Estimates, from a fitted model

Columns: ML-estimated average volume per atom [Å³ per atom]; ML-estimated Debye temperature [K]; ML-estimated linear coefficient of thermal expansion [10⁻⁶/K]
CuH16C4I6Bi4: 18.89, 145, 26.1
Ba11Mn12Cd6: 30.6, 158, 18.7
Sr(AuAs)2: 21.5, 192, 18.0
IN (P21/c, monoclinic): 27.8, 120, 42.7
SrH7Sn2PO8: 12.17, 276, 20.8
TaFe0.5Mn0.5Ge: 14.50, 365, 10.0
AgDyCO3F2: 12.24, 290, 15.2
Ga2Bi3Te3I9: 38.6, 118, 22.1
Ca3Hf3NiF20: 15.16, 354, 8.1
NbSnS: 19.62, 308, 10.8
SrC8N4O6: 13.91, 303, 20.3
C4Br3S4O4N2: 19.04, 174, 31.4
AgSe3Al: 24.5, 181, 12.3
K2HfGe2O7: 14.68, 398, 11.1
Ba6Ge5N2: 29.4, 195, 15.8
CaBeH2SiO5: 9.50, 634, 10.8
K2B3AsO8 (P21/c, monoclinic): 12.69, 436, 21.6
H10SnP4SeO2: 13.93, 233, 21.9
BaNaRh2F9: 13.76, 276, 19.9
Pr3PI3: 34.1, 161, 19.4
Eu0.9Ca0.1C10: 10.20, 583, 7.1
KB2.4Sc0.6H12N2 (Cmcm, orthorhombic): 9.96, 366, 28.6
H6C7BrNCl2 (P21/c, monoclinic): 13.24, 207, 32.6
Rb4SiS4: 31.2, 174, 29.5
AlIrSn (P21/c, monoclinic): 18.35, 278, 8.6
Bi2Sb3Se9: 27.4, 166, 16.4
RbMn6Cl6: 23.3, 212, 25.3
YPt3Si: 16.97, 256, 9.7
In3As (C2/c): 25.5, 172, 17.5
ErP2IO4: 17.47, 272, 15.9
Eu5Ni15Au4: 15.56, 260, 13.2
P3Sb2: 23.0, 261, 10.5